Surrogate-model predictions

Crystal, Space group, Case, Method, Remark, Result
α-quartz SiO2, -, "nearest-neighbor pair of an extra, interstitial beryllium atom and a V_Si vacancy", surrogate HSE06, shallow levels aren't counted, -2/-3 ionization level above the VBM 7.24 eV
rhombohedral LaAlO3, R-3c, complex of one As atom in place of a host La atom and one Ca atom in place of a host La atom at nearest-neighbour separation, ML-predicted HSE06, shallow levels aren't counted, energy of the +1/-1 transition above the valence band top 2.52 eV
α-quartz GeO2, P3121, Si_Ge substitutional defect as a nearest neighbour of Al at a site normally held by Ge, estimated HSE06, shallow levels aren't counted, energy of the 0/-1 transition above the valence band top 1.65 eV
BN, F-43m, nearest-neighbour configuration of one Mo atom in place of a host B atom and W on the B sublattice, ML-estimated HSE06, shallow levels aren't counted, (-1/-2) level measured from the valence band maximum 5.52 eV
anatase TiO2, I41/amd, Al on Ti's site next to interstitial Cr, ML-estimated HSE06, shallow levels aren't counted, transition level above valence band (+2/+1) 2.36 eV
2H-MoS2, -, Fe substituting for Mo next to Si at a site normally held by Mo, surrogate HSE06, shallow levels aren't counted, "0/-1 level, VBM-referenced 0.33 eV"
θ-Al2O3, -, magnesium substituting for aluminum paired with tantalum replacing an aluminum atom, ML-estimated HSE06, shallow levels aren't counted, ε(+1/0) above the valence band maximum 4.52 eV
CuAu-I ordered InGaAs2, P-4m2, "one N atom in place of a host As atom and a single Br atom replacing As side by side, an ordered alloy", ML-estimated HSE06, shallow levels aren't counted, ε(+2/0) referenced to the valence band edge 0.59 eV